{"compound": "BaMg2SbAs", "space_group": "P3m1", "method": "ML-r2SCAN and r2SCAN+rVV10", "static k value": 14}
{"compound": "C17H20Br2O", "space_group": "P21", "method": "ML-r2SCAN", "static k value": 3.7}
{"compound": "Sn2(BF4)F3", "space_group": "Pnma, No. 62", "method": "ML-r2SCAN", "static k value": 12}
{"compound": "LaGd2ScO6", "space_group": "Cc", "method": "ML-r2SCAN+U, with HSE06's ε∞", "static k value": 24}
{"compound": "Sr3SnP3", "space_group": "P21/c, No. 14", "method": "ML-r2SCAN and r2SCAN+rVV10", "static k value": 19}
{"compound": "Sb2GaCrO6", "space_group": "R3", "method": "ML-r2SCAN+U, with HSE06's ε∞", "static k value": 16}
{"compound": "MgNiO2", "space_group": "R-3m, No. 166", "method": "ML-HSE06", "static k value": 10}
{"compound": "Cs2Pb(CO3)2", "space_group": "R-3m, No. 166", "method": "ML-r2SCAN", "static k value": 14}
{"compound": "BaSrSn4P4", "space_group": "P-1, No. 2", "method": "ML-r2SCAN", "static k value": 20}
{"compound": "C10H8N2O4S", "space_group": "P-1", "method": "ML-r2SCAN", "static k value": 4.4}
{"compound": "Mn5Co5O18", "space_group": "C2, No. 5", "method": "ML-r2SCAN+U and HSE06", "static k value": 12}
{"compound": "K2Nb3SbO11", "space_group": "R3, No. 146", "method": "ML-r2SCAN and HSE06", "static k value": 30}
{"compound": "Li4Ni3SnO8", "space_group": "C2/m, No. 12", "method": "ML-r2SCAN+U and HSE06", "static k value": 15}
{"compound": "Mg2ZnMoN4", "space_group": "I-42m, No. 121", "method": "ML-r2SCAN", "static k value": 11}
{"compound": "Sr2Ca10Te9O3", "space_group": "C2/m, No. 12", "method": "ML-r2SCAN and r2SCAN+rVV10", "static k value": 13}
{"compound": "Co3Ag2Ge3F22", "space_group": "Pca21, No. 29", "method": "ML-PBEsol+U", "static k value": 7}
{"compound": "ZnAl2GeSe6", "space_group": "P21212, No. 18", "method": "ML-r2SCAN+rVV10 and HSE06", "static k value": 8}
{"compound": "Ba4Ta2O9", "space_group": "P-3c1, No. 165", "method": "ML-r2SCANh", "static k value": 18}
{"compound": "Ag2Ti4O9", "space_group": "C2/m, No. 12", "method": "ML-r2SCAN", "static k value": 21}
{"compound": "BaYAuTeSe2", "space_group": "Cmcm", "method": "ML-r2SCAN and r2SCAN+rVV10", "static k value": 17}
{"compound": "Ba4Li4Ge2PtO14", "space_group": "Cm, No. 8", "method": "ML-r2SCAN", "static k value": 13}
{"compound": "RaThCu2Si3Te3S7", "space_group": "P-1", "method": "ML-r2SCAN", "static k value": 11}
{"compound": "ZnNiVO4", "space_group": "Imma, No. 74", "method": "ML-r2SCAN+U and HSE06", "static k value": 17}
{"compound": "BiFeBr6", "space_group": "R-3, No. 148", "method": "ML-r2SCAN+U and HSE06", "static k value": 13}
{"compound": "Li4CoPoO6", "space_group": "C2, No. 5", "method": "ML-r2SCAN+U, with HSE06's ε∞", "static k value": 15}
{"compound": "CaAl2In14Hg7O32", "space_group": "P4/nmm, No. 129", "method": "ML-r2SCANh", "static k value": 14}
{"compound": "CuInSeS", "space_group": "Cc, No. 9", "method": "ML-r2SCANh", "static k value": 12}
{"compound": "KTaSb2O6", "space_group": "Pc", "method": "ML-r2SCANh", "static k value": 23}
{"compound": "CsAg2Cl3", "space_group": "Immm, No. 71", "method": "ML-r2SCAN and r2SCAN+rVV10", "static k value": 9}
{"compound": "Ba2CaIn2Sb4", "space_group": "Pnnm", "method": "ML-r2SCAN and r2SCAN+rVV10", "static k value": 20}
{"compound": "Tm2OSe2", "space_group": "P21/c", "method": "ML-r2SCAN", "static k value": 17}
{"compound": "Be7AlZn3PS9", "space_group": "R3m", "method": "ML-HSEsol", "static k value": 8}